Crystal  Theory  Electron injection barrier [eV]
Rh(001)/B₂O₃(011̄1) (trigonal boria type) stack  ML-r²SCAN+rVV10 with HSE06 band edges  3.62
Pd(001)/Ti-terminated CaTiO₃(010) (orthorhombic perovskite type) stack  ML-r²SCAN+rVV10 with HSE06 band edges  1.00